Values estimated by a neural network for real and hypothetical materials (not calculations)

body-centered tetragonal In(110)/rhombohedral BaSiF6(11-20) by ML-r²SCAN+rVV10 (remark: this method failed a lab check) → work of separation 0.25 J/m²
β-In0.25Ga1.75O3/β-Al1.25In0.5Ga0.25O3 on β-Al1.5In0.25Ga0.25O3(010) by an ML model of a dielectric-dependent hybrid with spin–orbit coupling (remark: this method failed a lab check) → electron barrier from the first layer into the second 0.64 eV
orthorhombic Cs3Gd2AgC2O6F6(031) slab (Fddd, no. 70) by ML-DFT (r2SCAN) → surface energy 0.37 J/m²
orthorhombic In2Te3 (Cmcm, no. 63), paired In-on-Te and Te-on-In antisites, charge: 0 by ML-r²SCAN+rVV10 → energy to exchange two nearby atoms 1.99 eV
a-Al0.46Ti0.44La0.1O1.72 by ML-r²SCAN+rVV10 (remark: a learned potential made the glass) → formation energy -3.34 eV/atom
orthorhombic VTcSi4 (Cmmm, no. 65) by ML-DFT (PBEsol) → resistivity at 300 K 29.0 μΩ cm
TiN(001) on BaF2(110) (fluorite structure) by ML-r²SCAN+rVV10 with HSE06 band edges → electron barrier 1.92 eV
β-Ga2O3/β-(AlxGa1−x)2O3 (x = 0.125) heterostructure, strained to β-In0.25Ga1.75O3 (010) by an ML model of a dielectric-dependent hybrid with spin–orbit coupling (remark: this method failed a lab check) → hole barrier from the first layer into the second -0.03 eV
WO3(−101) with a CoAl(110) overlayer by ML-r²SCAN+rVV10 (remark: this method failed a lab check) → work of separation 0.92 J/m²
monoclinic CsInAs4 (C2, no. 5) by ML-r²SCAN and r²SCAN+rVV10 → static dielectric constant 10.8
LiInTcCl6 (P-31c) by ML-hybrid DFT (HSE06) → predicted band gap 2.50 eV
orthorhombic InPd12B6 (Cmc21, no. 36) by ML-DFT (r2SCAN) → formation energy -0.24 eV per atom
tetragonal Fe15Pd44Be (P4/m, no. 83) by ML-DFT (r2SCAN) → bulk modulus 186 GPa
cubic Pt3Cu2B (P4332, no. 212) by ML-DFT (r2SCAN) → formation energy -0.22 eV per atom
amorphous Mg57Sc26Ta9Si8 oxide by ML-DFT (r2SCAN) (remark: a learned potential made the glass) → formation energy -3.09 eV/atom
triclinic NaPS3 (P-1, no. 2), Dy incorporated on the Na sublattice, optimal growth conditions for forming the defect by ML-r²SCAN with HSE06 band edges (remark: further charges may be stable) → formation energy with Fermi level in mid gap 2.07 eV